rhombohedral ordered In0.5Ga0.5Se (R3m), interstitial Se, in the growth environment that most promotes this defect by ML-r2SCAN with HSE06 band edges (remark: further charges may be stable) => formation energy with Fermi level in mid gap 1.6 eV